## Bi (elemental bismuth) (space group R-3m), Sr in dilute solid solution
ML-r²SCAN+rVV10 results
enthalpy of dissolution of the solute from its elemental form: -1.23 eV

## KAg2FeTa2O8 (space group P-3)
ML-r²SCAN+U results
remark: without LO-TO splitting
highest-frequency Γ mode without LO–TO splitting: 870 cm-1

## amorphous Ge35Ga12Se53
an ML model of a learned potential results
ρ_mass: 4.68 g/cc

## TmIn3 (space group Pm-3m)
ML-r2SCAN results
intrinsic resistivity at 300 K: 12.5 μΩ·cm

## NaCuPS4 (space group I4/mcm)
ML-r2SCAN results
hole effective mass: 2.26 mₑ

## orthorhombic perovskite barium titanate (100)/tantalum oxynitride (100)
ML-r²SCAN+rVV10 with HSE06 band edges results
ΔE_v (BaTiO3 relative to TaON): -0.54 eV

## copper (111)/BaZrN2 (001) interface
ML-r²SCAN+rVV10 with HSE06 band edges results
remark: this method failed a lab check
φ_Bn: 1.20 eV

## amorphous Zn36Zr33Ga25In6 oxide
ML-r²SCAN+rVV10 results
remark: a learned potential made the glass
mass density ρ_m: 5.49 g/cc